Estimates, from a fitted model

Table. ML-estimated bulk modulus [gigapascals].
Hf3Se4 (Immm): 82
TiC2: 214
CeRh5 (P6/mmm): 188
BaBI5: 11.3
KCdZn2F7: 68
Ru6Mg5: 137
Ba2Sm2Al4Si4O19: 97
As4Br2O5: 17.6
Al12O: 80
Ni2Mo3C0.5N0.5: 339
CoNbV: 213
MgB2O4: 174
Mn(ClO3)2: 15.0
PbS2: 56
TlYSe2: 42.0
V2S5: 40.8